# Learned estimates of DFT results for known or invented materials

1. trigonal V3Mg5O12F (P312, trigonal), (0001) surface, from the bulk band edges: ML-r2SCAN meta-GGA ionisation energy 9.03 eV